Within ML-r²SCAN+rVV10, rhombohedral Rb3Cu2CdCl9 (space group No. 148) is found to have a G of 12.7 GPa.
Within ML-DFT (r2SCAN), Fe75Nb8B17 amorphous alloy (remark: a learned potential made the glass) is found to have a mass density ρ_m of 7.54 g/cm^3.
Within ML-DFT (r2SCAN), orthorhombic SrLu6Mg2Si2O15 (space group No. 25) is found to have a static ε_r of 16.0.
monoclinic NiThS2 (space group No. 14) was studied in ML-DFT (r2SCAN) (remark: without LO-TO splitting), where its highest Γ-point phonon frequency equals 343 cm^-1.
Within ML-DFT (r2SCAN), a-Al2O3 with a crystalline ScZrN2 metal gate, with 2 O/nm² at the interface (remark: a learned potential made the glass; this method failed a lab check) is found to have an effective work function of 4.38 eV.
trigonal La18In3Ir10Pt7 (space group No. 163) was studied in ML-DFT (r2SCAN), where its ħω_p equals 2.02 eV.
a-HfO2 with a largely disordered TiZr metal gate, with 7 O/nm² at the interface was studied in ML-DFT (r2SCAN) (remark: a learned potential made the glass), where its W_sep (unrelaxed) equals 3.45 J m⁻².
RhSn2 on a GaSb(110) substrate was studied in ML-DFT (r2SCAN), where its interfacial energy σ equals 0.65 J m⁻².
Within ML-DFT (r2SCAN), triclinic Mo2SiO5(110) surface (space group No. 2) is found to have an ionization energy of 4.87 eV.
Within ML-DD-RSH-CAM, Al_{Si} in garnet-type Co3Al2Si3O12 (remark: further charges may be stable) is found to have a (+1/0) charge transition level above the VBM of 1.06 eV.
Within ML-r²SCAN+rVV10, orthorhombic Y5Rh6In (space group No. 71) is found to have an E_form of -0.83 eV/atom.
Cr_{Ga} in tetragonal Ga3AlP4 (space group No. 121) was studied in ML-r²SCAN with HSE06 band edges (remark: further charges may be stable), where its (0/-1) charge transition level above the VBM equals 1.30 eV.
monoclinic NaLiPaS3(011) surface (space group No. 11) (from the bulk band edges) was studied in ML-DFT (r2SCAN), where its ionization energy equals 3.56 eV.
the CaGeO3/Pb0.5Ba0.5TiO3 interface on a (001) Ca0.5Pb0.5Zr0.5Sn0.5O3 substrate was studied in an ML model of a dielectric-dependent hybrid + SOC (remark: this method failed a lab check), where its barrier height for holes going from CaGeO3 to Ba0.5Pb0.5TiO3 equals -0.91 eV.
Within ML-DFT (r2SCAN), Bi2S3 (space group C2/c) (remark: without LO-TO splitting) is found to have a highest Γ-point phonon frequency of 290 cm^-1.
tetragonal KAg9Al2(112) surface (space group No. 141) was studied in ML-DFT (r2SCAN), where its surface energy per unit area equals 0.85 J m⁻².
Within ML-r²SCAN+U+rVV10, orthorhombic K3FeI5 (space group No. 38) is found to have an E_form of -1.23 eV/atom.
Cu_{Ge} in monoclinic Y2Ge2O7 (space group No. 12) was studied in an ML model of the study of a defect (r²SCAN+rVV10, against HSE06's band edges) (remark: further charges may be stable), where its E_f(defect) at E_F = (E_V + E_C)/2 for the most favorable chemical potentials equals 2.40 eV.
Within ML-r²SCAN+U, Sr2FeSbO6 (space group I4/m) (remark: without LO-TO splitting) is found to have a highest Γ-point phonon frequency of 768 cm^-1.
Within ML-HSE06 + SOC, the Ga0.8125In0.1875P/In0.25Al0.75As0.875P0.125 interface on a (001) InP substrate (remark: this method failed a lab check) is found to have a barrier height for electrons going from In0.1875Ga0.8125P to In0.25Al0.75As0.875P0.125 of 0.29 eV.
Within ML-r²SCAN+rVV10 on a learned potential's paths, Ba migration by the vacancy mechanism in BaTb2P2S10 (space group I4/mcm) (charge: 2, path: the easiest) is found to have a migration barrier of 1.38 eV.
a-Al2O3 with a crystalline Hf3TaAl4 metal gate, with 2 O/nm² at the interface was studied in ML-DFT (r2SCAN) (remark: a learned potential made the glass), where its W_sep (unrelaxed) equals 2.62 J m⁻².
Within ML-r²SCANh, Mg2VN3 (space group Cmc21) is found to have an estimated bandgap of 2.92 eV.
Within ML-DFT (r2SCAN), amorphous Pb39Ni34Nb27 oxide (remark: a learned potential made the glass) is found to have a static dielectric constant of 20.9.